Learned estimates of DFT results (not calculations):

- Ba2TeSe (space group Cm, No. 8), Ba monovacancy (VBa), under the most favorable growth conditions for the defect: ML-r2SCAN+rVV10 with HSE06 band edges (remark: further charges may be stable) E_form (E_F at midgap) 1.50 eV
- KCu4AsS4 (space group P2_1, No. 4), Si replacing As (SiAs), under the most favorable growth conditions for the defect: ML-r2SCAN with HSE06 band edges (remark: further charges may be stable) E_form (E_F at midgap) 1.47 eV
- ZnIn2TeSe3 (space group P1, No. 1), Se on the Te site (SeTe), under the most favorable growth conditions for the defect: ML-r2SCAN+rVV10 with HSE06 band edges (remark: further charges may be stable) E_form (E_F at midgap) -0.04 eV
- Mg2ZnSe2S (space group Cmc2_1, No. 36), Pm replacing Mg (PmMg), under the most favorable growth conditions for the defect: ML-r2SCAN with HSE06 band edges (remark: further charges may be stable) E_form (E_F at midgap) 0.62 eV
- Sn2TeS (space group Pmc21), Te on S's site, in the growth that favours it most: ML-r2SCAN+rVV10 with HSE06 band edges (remark: further charges may be stable) E_form (E_F at midgap) 0.03 eV
- ScTaO4 (space group P2/c), interstitial H: an ML model of the study of a defect (r2SCAN, against HSE06's band edges) (remark: further charges may be stable) defect formation energy at mid-gap under the most favorable growth conditions 0.48 eV
- In2TiO5 (space group Pnma), Al on Ti's site, in the growth that favours it most: ML-r2SCAN with HSE06 band edges (remark: further charges may be stable) E_form (E_F at midgap) 0.93 eV
- Tl2SiSe3 (space group P-1, No. 2), Se on the Tl site (SeTl), under the most favorable growth conditions for the defect: ML-r2SCAN+rVV10 with HSE06 band edges (remark: further charges may be stable) E_form (E_F at midgap) 0.88 eV
- CdGaAsP2 (space group P2_1/m, No. 11), native P interstitial (P_{i}): an ML model of the study of a defect (r2SCAN, against HSE06's band edges) (remark: further charges may be stable) defect formation energy at mid-gap under the most favorable growth conditions 2.15 eV
- Sn3SiO8 (space group Immm, No. 71), Ge replacing Si (GeSi): an ML model of the study of a defect (r2SCAN, against HSE06's band edges) (remark: further charges may be stable) defect formation energy at mid-gap under the most favorable growth conditions -0.27 eV
- Ba3(BO3)As (space group P6_3/mmc, No. 194), Y replacing Ba (YBa), under the most favorable growth conditions for the defect: ML-r2SCAN with HSE06 band edges (remark: further charges may be stable) E_form (E_F at midgap) 0.63 eV
- AuGaS2 (space group Cc, No. 9), La replacing S (LaS), under the most favorable growth conditions for the defect: ML-r2SCAN with HSE06 band edges (remark: further charges may be stable) E_form (E_F at midgap) 4.45 eV
- CsLi2Cl3 (space group Pbcn, No. 60), B in an interstitial position (B_{i}): an ML model of the study of a defect (r2SCAN, against HSE06's band edges) (remark: further charges may be stable) defect formation energy at mid-gap under the most favorable growth conditions 4.07 eV
- SrCuSF (space group P4/nmm, No. 129), Li replacing Sr (LiSr), under the most favorable growth conditions for the defect: ML-r2SCAN with HSE06 band edges (remark: further charges may be stable) E_form (E_F at midgap) -0.07 eV
- Cu2CdSiS4 (space group I-42m, No. 121), F replacing S (FS): an ML model of the study of a defect (r2SCAN, against HSE06's band edges, with one trapped carrier's self-interaction removed) (remark: further charges may be stable) defect formation energy at mid-gap under the most favorable growth conditions 1.49 eV
- Ca3ZnO4 (space group Pmn2_1, No. 31), Zn monovacancy (VZn), under the most favorable growth conditions for the defect: ML-r2SCAN with HSE06 band edges (remark: further charges may be stable) E_form (E_F at midgap) 2.52 eV
- yttrium(III) carbonate (space group I2_13, No. 199), Co replacing Y (CoY), under the most favorable growth conditions for the defect: ML-r2SCAN with HSE06 band edges (remark: further charges may be stable) E_form (E_F at midgap) 0.47 eV
- silver bismuth disulfide (space group R-3m, No. 166), O in an interstitial position (O_{i}), under the most favorable growth conditions for the defect: ML-r2SCAN with HSE06 band edges (remark: further charges may be stable) E_form (E_F at midgap) 1.19 eV
- PTO (space group P4mm, No. 99), Bi replacing Pb (BiPb), under the most favorable growth conditions for the defect: ML-r2SCAN with HSE06 band edges (remark: further charges may be stable) E_form (E_F at midgap) -0.13 eV
- CaMgB14 (space group Imma, No. 74), H in an interstitial position (H_{i}), under the most favorable growth conditions for the defect: ML-r2SCAN with HSE06 band edges (remark: further charges may be stable) E_form (E_F at midgap) 0.88 eV
- Cs6InAs3 (space group P2_1/m, No. 11), native In interstitial (In_{i}), under the most favorable growth conditions for the defect: ML-r2SCAN+rVV10 with HSE06 band edges (remark: further charges may be stable) E_form (E_F at midgap) 1.41 eV
- CsRb3Au6S5 (space group P31m, No. 157), Pd in an interstitial position (Pd_{i}): an ML model of the study of a defect (r2SCAN, against HSE06's band edges) (remark: further charges may be stable) defect formation energy at mid-gap under the most favorable growth conditions 1.32 eV
- Sb2Te2S (space group R-3m, No. 166), In replacing Sb (InSb), under the most favorable growth conditions for the defect: ML-r2SCAN+rVV10 with HSE06 band edges (remark: further charges may be stable) E_form (E_F at midgap) 0.21 eV
- Zr18ScTaO40 (space group Pmm2), Au on Zr's site: an ML model of the study of a defect (r2SCAN, against HSE06's band edges) (remark: further charges may be stable) defect formation energy at mid-gap under the most favorable growth conditions 2.19 eV